These calculated values have been blurred a little, so none is exact

We ran approximate HSE06 on a complex of substitutional aluminum on the zirconium sublattice and a fluorine atom at an interstitial site in monoclinic ZrO2 [P21/c] (remark: Al_Zr–F_i(0) can rearrange into a lower defect; Al_Zr–F_i can rearrange into a lower defect; the host may rearrange around Al_Zr(+1); F_i(+1) can rearrange into a lower defect; F_i can rearrange into a lower defect) and found that its pair binding energy for a Fermi level at the host's own trapped hole's level is 1.04 eV.
We ran approximate HSE06 on Sr on the Hf site beside La in place of one Zr atom in Hf0.5Zr0.5O2 in hafnia's polar orthorhombic form, with Hf and Zr in alternate (001) planes (remark: the host may rearrange around La_Zr–Sr_Hf(+2); the host may rearrange around Sr_Hf(+2)) and found that its reaction energy gain for La_Zr(0) + Sr_Hf(+2) → La_Zr–Sr_Hf(+2) is 0.07 eV.
We ran approximate HSE06 on yttrium at a calcium site beside oxygen replacing a fluorine atom in fluorite CaF2 and found that its complex binding energy, O_F(0) + Y_Ca(+1) → O_F–Y_Ca(+1) is -0.39 eV.
When substitutional sulfur on the oxygen sublattice in monoclinic Ga2O3 is calculated with approximate HSE06, the position of the +2/0 level above the VBM is 1.81 eV.
When Sc at a site normally held by Ga next to substitutional P on the N site in wurtzite GaN [P63mc] is calculated with approximate HSE06, the binding energy of the 0 complex is -0.26 eV.
When substitutional rhenium on the molybdenum sublattice paired with selenium on the sulfur site in 2H-MoS2 [P63/mmc] is calculated with approximate HSE06 (remark: the donor level of Re_Mo is probably too deep), the binding energy (positive if they attract) (between neutral defects) is 0.02 eV.
We ran approximate HSE06 on C occupying one As site in the first coordination shell of the N_As substitutional defect in zinc-blende GaAs and found that its pair binding energy (C_As(-1) + N_As(0) → C_As–N_As(-1)) is -0.11 eV.
When F on O's site next to In on Hf's site in monoclinic HfO2 [P21/c] is calculated with approximate HSE06, the binding energy of the -2 complex is 1.38 eV.